- Sc6Cr4CuSi3Ge3 (Fmm2): ML-DFT-r2SCAN cohesive energy 4.6 eV atom⁻¹
- strontium scandium aluminum oxide Sr6Sc2Al4O15 (Cc): ML-DFT-r2SCAN cohesive energy 6.2 eV atom⁻¹
- Na4Zr12Ti12Al5Zn5 (R-3m): ML-DFT-r2SCAN cohesive energy 4.3 eV atom⁻¹
- Ag3SiTe3 (R-3): ML-r2SCAN+rVV10 cohesive energy 3.2 eV atom⁻¹
- intermetallic V3Mg2Al (P-3m1): ML-DFT-r2SCAN cohesive energy 3.5 eV atom⁻¹
- MgPSeS2 (C2/m): ML-DFT-r2SCAN cohesive energy 3.6 eV atom⁻¹
- intermetallic Ti5Nb2Cu2Mo5 (R-3m): ML-DFT-r2SCAN cohesive energy 5.2 eV atom⁻¹
- intermetallic Zr6Mn3Rh (P21/m): ML-DFT-r2SCAN cohesive energy 5.1 eV atom⁻¹
- lanthanum platinum aluminum nitride LaPtAlN (P6/mmm): ML-DFT-r2SCAN cohesive energy 5.8 eV atom⁻¹
- Os5AuIn (P4/mmm): ML-DFT-r2SCAN cohesive energy 6.2 eV atom⁻¹
- calcium yttrium rhodium silicide CaYRh4Si4 (Cmmm): ML-DFT-r2SCAN cohesive energy 5.8 eV atom⁻¹
- YCu5 (P6/mmm): ML-DFT-r2SCAN cohesive energy 4.1 eV atom⁻¹
- B12H6Br4 (C2/c): ML-r2SCAN+rVV10 cohesive energy 4.6 eV atom⁻¹
- palladium titanium selenide Pd3TiSe4 (P-43m): ML-r2SCAN+rVV10 cohesive energy 4.1 eV atom⁻¹
- (NH4)3(HSO4)(SO4) (C2): ML-r2SCAN+rVV10 cohesive energy 3.8 eV atom⁻¹
- CsLiTiSe3 (Cmcm): ML-r2SCAN+rVV10 cohesive energy 4.0 eV atom⁻¹
- intermetallic Mo3PdZn3 (Imm2): ML-DFT-r2SCAN cohesive energy 3.7 eV atom⁻¹
- hydrogen bromide (HBr) (Cmc21): ML-r2SCAN+rVV10 cohesive energy 2.2 eV atom⁻¹
- intermetallic Sr2NiPt3Ga4 (P-4m2): ML-DFT-r2SCAN cohesive energy 4.5 eV atom⁻¹
- cesium titanium carbide CsTi18C9 (P-31m): ML-DFT-r2SCAN cohesive energy 6.1 eV atom⁻¹
- potassium strontium fluoride K6SrF8 (R-3): ML-DFT-r2SCAN cohesive energy 4.1 eV atom⁻¹
- Ga2In2Al (P4/mbm): ML-DFT-r2SCAN cohesive energy 2.7 eV atom⁻¹
- barium iron selenide BaFeSe4 (P-1): ML-DFT-r2SCAN cohesive energy 3.7 eV atom⁻¹
- palladium manganese oxide Pd11Mn13O32 (C2/m): ML-DFT-r2SCAN cohesive energy 4.7 eV atom⁻¹